{"compound": "Al5La3S12", "space_group": "#230", "method": "ML-r2SCAN+rVV10", "κ_L (avg., isotopically pure, 300 K, r2SCAN-BTE) [W/m-K]": 4.4}
{"compound": "Ca2OP2Sr2", "space_group": "#162", "system": "300 K", "method": "ML-r2SCAN+rVV10", "κ_L (isotopically pure) [W/m-K]": 3.5}